Predictions of a model fitted to DFT for possibly hypothetical materials (not simulated directly):

ML-r²SCAN run on lanthanum indate (P63cm, No. 185) finished: static dielectric constant = 14.2
ML-r2SCANh run on MnAlSi2 (P21/c, No. 14) finished: static dielectric constant = 42.0
ML-r²SCAN run on C12H12N2S2 (P21, No. 4) finished: static dielectric constant = 3.96
ML-r²SCAN run on SbH8C5NO2 (P-1, No. 2) finished: static dielectric constant = 5.00
ML-r2SCANh run on Cd3AsI3 (Pm, No. 6) finished: static dielectric constant = 8.5
ML-r²SCAN run on KInP2S7 (C2, No. 5) finished: static dielectric constant = 9.9
ML-r2SCAN and r2SCAN+rVV10 run on Sr8Si7GeTe32Au16 (I222, No. 23) finished: static dielectric constant = 16.7
ML-r2SCAN and r2SCAN+rVV10 run on Ti2Tl7Br3Cl12 (Pm-3m, No. 221) finished: static dielectric constant = 23.8
ML-r²SCAN run on KH2PO4 (Fdd2) finished: static dielectric constant = 5.55
ML-r2SCAN and HSE06 run on GSO (gadolinium oxyorthosilicate) finished: static dielectric constant = 14.4
ML-r2SCAN and r2SCAN+rVV10 run on Tl2GeTe3 (P-1, No. 2) finished: static dielectric constant = 27.0
ML-r²SCAN run on chromium metaphosphate (R3m, No. 160) finished: static dielectric constant = 5.33